According to ML-r2SCAN, Cd₂Ge₃O₈ in #12 has a shear modulus of 53 GPa.
According to ML-r2SCAN, Y3MnGaO7 in I-4m2 (at 300 K) has an isotopically pure lattice thermal conductivity of 3.8 W/(m K).
According to ML-HSE06, C₂H₇BF₄N₄O in #14 has a predicted band gap of 6.43 eV.
According to ML-r²SCAN+rVV10, AgCsICl in #198 has a mean electron mass of 0.37 m_e.